Surrogate-model predictions

Mg on Si's site next to Ta on Si's site in 4H-SiC [P63mc] was studied in ML-estimated hybrid DFT (HSE06) (remark: shallow levels aren't counted), where its (1+/0) donor level above the valence band equals 0.27 eV.
Within surrogate hybrid DFT (HSE06), the complex formed by a tantalum atom occupying an aluminum lattice site and a zirconium atom occupying an aluminum lattice site in w-aluminum nitride (remark: shallow levels aren't counted) is found to have a (0/1-) acceptor level above the valence band of 4.92 eV.
Within estimated hybrid DFT (HSE06), the complex formed by a sulfur atom occupying an oxygen lattice site and a vacancy on the oxygen sublattice in monoclinic ordered Hf0.5Zr0.5O2 [Pc] (ordered alloy structure) (remark: shallow levels aren't counted) is found to have a (0/2-) transition level above the valence band of 5.11 eV.
The complex formed by interstitial nickel and interstitial oxygen in h-boron nitride [P6_3/mmc] was studied in surrogate hybrid DFT (HSE06) (remark: shallow levels aren't counted), where its (1+/0) donor level above the valence band equals 1.65 eV.
Li on Si's site next to Sb on Si's site in Si2N2O [Cmc21] was studied in ML-estimated hybrid DFT (HSE06) (remark: shallow levels aren't counted), where its (2-/4-) transition level above the valence band equals 5.67 eV.
The complex formed by a lithium atom occupying a zinc lattice site and a zinc-on-sulfur antisite defect in cubic zinc sulphide was studied in ML-estimated hybrid DFT (HSE06) (remark: shallow levels aren't counted), where its (1+/0) donor level above the valence band equals 2.44 eV.
The complex formed by a fluorine atom occupying an oxygen lattice site and a sodium atom occupying an yttrium lattice site in cubic yttria was studied in estimated hybrid DFT (HSE06) (remark: shallow levels aren't counted), where its (1+/0) donor level above the valence band equals 0.74 eV.
Within ML-estimated hybrid DFT (HSE06), the complex formed by a carbon self-interstitial and interstitial fluorine in cubic diamond (carbon) (remark: shallow levels aren't counted) is found to have a (1+/0) donor level above the valence band of 0.2 eV.